1. Hf5Ba (P6/mmm, hexagonal), (21-31) surface plane: ML-DFT (PBEsol) γ_surf 1.26 J/m^2